Machine-learning estimates for materials that may not exist (not simulated directly):

Calculations on ScSb₃Te₆ (space group #8) with ML-r2SCAN+rVV10 yield a mean electron mass of 0.4 electron masses.